Estimated by a model fitted to DFT

cubic ZrIr3 (111) grown on rhombohedral Bi (01-12) by ML-r2SCAN+rVV10 → work of interfacial separation 2.56 J/m2